Estimates, from a fitted model

# ML-estimated atomic volume [Å^3]; ML-estimated bulk modulus B [gigapascals]
Ag1 O8 V3: 12.02, 90
Gd0.95Dy0.05: 33.0, 38
Cl4 Fe1 K1 O12 S4: 17.19, 20
Ca1 Fe1 Na4 P3: 21.7, 38
B1 H7 Mn2 O10 V2: 9.16, 69
H4 O8 P1 Rh3 (Pnma): 9.43, 100
Ag0.8Mn0.2F: 14.29, 70
Hf1 O9 P2 V1: 13.03, 41
Ba1 Bi1 O4 Y1: 16.73, 71
Co2 Li1 Te2: 19.40, 41
Hg2RuO3: 15.63, 75
Ta2Mo3C15O15: 17.20, 45
As2 Ca1 Ni1 O7: 12.29, 90
Ca5 O12 Se1 Si2: 13.22, 100
Cd1 La1 O2: 16.38, 100
F8 Fe2 H4 Mg1 O2: 10.64, 44
Br4 Hf1: 32.7, 12
Li5PS4Cl2: 18.87, 28
Ag3 N1 O3: 14.19, 41
Li1 Na2 O9 P3: 12.36, 44
CeIrGa: 19.83, 110
Sr4ZnGe2MoN6: 16.73, 90
B5 Ba1 F7 Mg2 O7: 10.76, 64
I1 Ni1 O2 Sc1: 17.31, 54